Surrogate-model predictions

When Ga substituting for Si next to the Mg_Si substitutional defect in Si-I is calculated with ML-predicted HSE06 (remark: shallow levels aren't counted), the transition level above valence band (+1/0) is 0.09 eV. We ran ML-predicted HSE06 on Cu on Hf's site next to P on Hf's site in monoclinic HfO2 and found that its pair binding energy at total charge -1 is 1.21 eV. When the Te-on-As substitution in the first coordination shell of Zr at a site normally held by Ga in zinc-blende GaAs [F-43m] is calculated with ML-predicted HSE06 (remark: shallow levels aren't counted), the transition level above valence band (+2/0) is 1.2 eV. When Au_Si with a neighbouring V_Si in the +1 charge state in SiC (4H) is calculated with ML-r2SCAN, the migration barrier is 3.93 eV. When a nearest-neighbor pair of interstitial Fe and Ca substituting for Zr in monoclinic ZrO2 is calculated with surrogate HSE06, the binding energy with pair and constituents neutral is 4.77 eV. When a gallium atom occupying a silicon site next to an O_N substitution in Si2N2O [Cmc21] is calculated with ML-HSE06, the binding energy (positive if they attract) (between neutral defects) is 5.45 eV. We ran surrogate HSE06 on the N_O-V_Si complex in α-quartz SiO2 [P3221] (remark: shallow levels aren't counted) and found that its transition level above valence band (-1/-3) is 5.39 eV. We ran surrogate r2SCAN on Cl atom at an interstitial site in charge state +1 in Y2O3 (bixbyite) and found that its kinetic barrier to long-range diffusion is 1.51 eV. When a single S atom replacing O in the first coordination shell of substitutional Sb on the Zr site in HfZrO4 [Pc] (an ordered alloy) is calculated with estimated HSE06, the binding energy (positive if they attract) (S_O(0) + Sb_Zr(-2) → S_O–Sb_Zr(-2)) is 0.63 eV. We ran estimated HSE06 on one Re atom in place of a host Ga atom as a nearest neighbour of Sn substituting for Ga in beta-Ga2O3 [C2/m] and found that its binding energy in the neutral charge state is -0.01 eV. When the interstitial Te atom [-2] in AlN (wurtzite) is calculated with ML-r2SCAN, the long-range migration barrier is 1.45 eV. When Fe on Al's site next to Zn on Al's site in θ-Al2O3 is calculated with ML-estimated HSE06, the E_B (neutral) is 0.55 eV.